Estimates for ideal, clean interfaces

When copper dialuminide (101)/lead telluride (111) is calculated with ML-estimated r²SCAN+rVV10 (remark: this method failed a lab check: work of separation), the work of separation is 0.7 J m⁻². We ran ML-estimated r²SCAN+rVV10 on Rb2Se3(010)/barium antimonate (10-12) and found that its work of separation is 0.7 J m⁻².